Approximate values from a learned model for real and hypothetical materials (not first-principles results):

Al₂Se₃ (space group Cc, #9), V_Se; ML-r²SCAN+rVV10 with HSE06 band edges (remark: further charges may be stable); acceptor ionization energy (0/1-) 2.41 eV